Task: estimate the ML-r²SCAN result for Cu2PdAu3Br3 in Fm-3m.
Answer: universal anisotropy index A^U 1.33

Task: estimate the ML-r²SCAN result for VCuCPt in Pmmm.
Answer: universal anisotropy index A^U 0.83

Q: What does ML-r²SCAN give for Ca10Mn3V2Ge15 in P1?
A: The universal anisotropy index A^U is 0.265.

Task: estimate the ML-r²SCAN result for Ag3S in Cmcm.
Answer: universal anisotropy index A^U 1.46

Q: What does ML-r²SCAN give for PdBiP in P-1?
A: The universal anisotropy index A^U is 2.28.

Q: What does ML-r²SCAN give for YCrB4-type TmAlB4?
A: The universal anisotropy index A^U is 0.72.

Task: estimate the ML-r2SCAN+U result for ordered Ba0.25Sr0.5Ca0.25F2 in C2/m.
Answer: universal anisotropy index A^U 0.70

Q: What does ML-r²SCAN give for La5Cu5Se13 in I4_1md?
A: The universal anisotropy index A^U is 0.159.

Task: estimate the ML-r²SCAN result for Na2Ge3O7 in C2/c.
Answer: universal anisotropy index A^U 0.65

Q: What does ML-r²SCAN give for HfNi4Si16 in C2/c?
A: The universal anisotropy index A^U is 0.30.

Task: estimate the ML-r²SCAN result for ZrY2O8 in Pmn21.
Answer: universal anisotropy index A^U 1.28

Q: What does ML-r²SCAN give for ordered CaSi0.5Ge1.5 in Fmmm?
A: The universal anisotropy index A^U is 3.4.

Q: What does ML-r²SCAN give for Y4In in I4/m?
A: The universal anisotropy index A^U is 1.04.

Task: estimate the ML-r2SCAN+U result for CoMn2O5 in Cmcm.
Answer: universal anisotropy index A^U 0.42

Task: estimate the ML-r²SCAN result for Ti6NiP2 in P-62m.
Answer: universal anisotropy index A^U 0.125

Q: What does ML-r2SCAN+rVV10 give for C14H18CoN12O8 in P-1?
A: The universal anisotropy index A^U is 6.3.

Task: estimate the ML-r²SCAN result for CoNi3 in R-3m.
Answer: universal anisotropy index A^U 0.90

Task: estimate the ML-r2SCAN+rVV10 result for Ni3Pb2S2 in R-3m.
Answer: universal anisotropy index A^U 0.62

Task: estimate the ML-r²SCAN result for NbAl2Ir in P4/mmm.
Answer: universal anisotropy index A^U 0.45

Task: estimate the ML-r²SCAN result for Ti6Al3Zn14Cu9Rh4 in P4/mmm.
Answer: universal anisotropy index A^U 1.49

Task: estimate the ML-r²SCAN result for Zn2Cu6Ni9Mo4Pt27 in I-43m.
Answer: universal anisotropy index A^U 0.30

Q: What does ML-r²SCAN give for Rb3Ac2AuS4 in P2_1/c?
A: The universal anisotropy index A^U is 0.97.

Q: What does ML-r²SCAN give for Re2In in I4/mmm?
A: The universal anisotropy index A^U is 0.38.

Q: What does ML-r²SCAN give for LaAgPdGe2 in I-4m2?
A: The universal anisotropy index A^U is 0.185.

Task: estimate the ML-r2SCAN+U result for Sc2Cr4O9 in I4_1/a.
Answer: universal anisotropy index A^U 0.203

Task: estimate the ML-r²SCAN result for CuSnF4 in P21/c.
Answer: universal anisotropy index A^U 2.04

Task: estimate the ML-r²SCAN result for Ta3Mo5 in Immm.
Answer: universal anisotropy index A^U 0.29

Q: What does ML-r²SCAN give for Mg2Ir3Cu3 in Pmmm?
A: The universal anisotropy index A^U is 1.98.

Q: What does ML-r²SCAN give for HoCaHg in P2_1/m?
A: The universal anisotropy index A^U is 1.22.

Task: estimate the ML-r²SCAN result for Sc2CoAl16 in R3m.
Answer: universal anisotropy index A^U 0.168

Task: estimate the ML-r²SCAN result for Y3MnZn in P-1.
Answer: universal anisotropy index A^U 0.88

Task: estimate the ML-r²SCAN result for Y2Ni3AgGe4 in P-4m2.
Answer: universal anisotropy index A^U 0.270